Calculated results with some random noise added

* HfZrO4 (Pc), nearest-neighbour configuration of substitutional Mg on the Hf site and Ta substituting for Hf, an ordered alloy: approximate HSE06 (remark: some electrons of Mg_Hf–Ta_Hf(-5) may be the host's own; Mg_Hf–Ta_Hf(-5) may not be converged; some electrons of Ta_Hf(-3) may be the host's own) binding energy (positive if they attract) (Mg_Hf(-2) + Ta_Hf(-3) → Mg_Hf–Ta_Hf(-5)) -0.79 eV